Estimates, from a fitted model

For each compound: ML-estimated formation enthalpy [eV per atom]; ML-estimated θ_D [K]
H2N2O4 | -0.35 250
OsBr4 | -0.31 120
ZrHgTe3 | -0.69 150
Fe2(CrO4)3(Ag2O)9 | -0.81 240
ScBr3 | -1.99 170
Ce2Be3Se5H2 | -1.19 290
P3Pd5 | -0.53 240
MoRu3 | -0.06 480